Estimates, from a fitted model

# ML-estimated energy of formation [eV/atom]; ML-estimated bulk modulus B [GPa]; ML-estimated volume per atom [Å³]; ML-estimated linear thermal expansion coefficient [10⁻⁶/K]; ML-estimated highest zone-centre phonon frequency [cm⁻¹]
Sb1 Te3: -0.08, 28.7, 32.6, 16.9, 170
Bi1 Rb3 S3: -1.08, 16.1, 33.6, 28.9, 290
Cr4 Ni1: 0.05, 183, 11.94, 11.1, 300
Mn5 Pd6: -0.38, 135, 14.93, 13.1, 230
O1 Tl1: -0.78, 59, 17.60, 17.7, 440
Na2 Rb1: 0.01, 4.65, 54.9, 59.5, 140
Co2 Ga3: -0.29, 148, 13.55, 13.5, 290
Cl3 In1 (C2/m): -1.41, 13.5, 26.6, 29.3, 310